ML-r2SCAN gives crystalline V3Hf on amorphous ZrO2 (remark: a learned potential made the glass) an unrelaxed work of separation of 4.4 J m⁻². ML-r2SCAN+U predicts that GaFeSnRhO6 (R3) has a formation energy from the elements of -1.6 eV per atom. ML-r2SCAN with HSE06 band edges predicts that Pb vacancy in Rb2PbSn2Se4 (C2/m) (remark: further charges may be stable) has a (−/0) level relative to the valence band maximum of 0.1 eV. ML-r2SCAN on a learned potential's paths predicts that Ca migration by the vacancy mechanism in CaBi2O4 (Cmcm) (charge: 2, path: the easiest) has a migration barrier E_m of 1.3 eV. ML-HSE06 gives lanthanum substituting for barium in Ba2OTe (P4/nmm) (remark: further charges may be stable) a (0/+) level relative to the valence band maximum of 2.6 eV. ML-r2SCAN+rVV10 gives K6Mn3Se4S2 (P-1) an average electron effective mass of 0.6 m₀. ML-r2SCAN+rVV10 gives Sc5MoN6 (131) (C2/m) a surface energy γ of 1.6 J m⁻². ML-r2SCAN with HSE06 band edges predicts that Er3Si5/AlGaN2(000-1) (remark: this method failed a lab check; 4f levels left out) has an n-type barrier height of 1.2 eV. ML-HSE06 predicts that amorphous Ga75C25 oxynitride with 28% N (remark: a learned potential made the glass) has a predicted band gap including tail states of 3.5 eV. ML-r2SCAN+rVV10 gives ordered HfSe1.5S1.5 (Pm) a static ε_r of 11. ML-r2SCAN predicts that Hf3GaC2 (P6_3/mmc) has an intrinsic resistivity at 300 K of 21 micro-ohm cm. ML-r2SCAN+U gives Co2VO5 (C2/c) (at 300 kelvin) an isotope-pure lattice thermal conductivity (LTC) of 8 W m⁻¹ K⁻¹. ML-r2SCAN+D3 predicts that a-Ge20Si20Se60 (at.%) (remark: a learned potential made the glass) has an E_form of -0.3 eV per atom. ML-r2SCAN predicts that CrMn on amorphous ZrO2 (remark: a learned potential made the glass; this method failed a lab check) has a Φ_m,eff of 4.2 eV. ML-r2SCAN predicts that Ce6Nb2SiP6O9 (P1) has a formation energy from the elements of -2.6 eV per atom. ML-r2SCAN+rVV10 with HSE06 band edges gives Fm-3m Au(111) on Fm-3m Rb2S(110), fit 2 (remark: this method failed a lab check) an n-type barrier height of 1.3 eV. ML-r2SCAN gives CaMgCr2O8 (P42/mcm) (at 300 K) an isotope-pure lattice thermal conductivity (LTC) of 2.5 W m⁻¹ K⁻¹. ML-HSE06 predicts that Ca2PN3 (P-1) has an optical permittivity ε_opt of 4.4. an ML model of a learned potential predicts that amorphous Y35Al35Si16La14 oxide has a density of 4.3 g/cm³. ML-HSE06 + SOC gives the junction between In0.3125Ga0.6875As0.75P0.25 and Ge0.84375Si0.15625, strained to Ge (001) (remark: this method failed a lab check) a CBM of Si0.15625Ge0.84375 relative to In0.3125Ga0.6875As0.75P0.25 of 0.2 eV. ML-r2SCAN gives ordered ZrGa0.5Al1.5 (P6_3/mmc) an intraband plasma frequency of 2.6 eV. ML-RPBE predicts that Ru3Ge8 (10-11) (R-3) has a DFT-RPBE adsorption energy E_ads of H of -0.1 eV. ML-r2SCAN predicts that an amorphous SiO2/HfO2 gate stack with 75% Ba–25% Sr oxide dipole layer (remark: a learned potential made the glass; this method failed a lab check; the HfO2 is largely crystalline) has a V_th shift of -1.33 V. ML-r2SCAN predicts that Ba2Al7InNi2 (Cmmm) has a bulk elastic modulus of 61 GPa.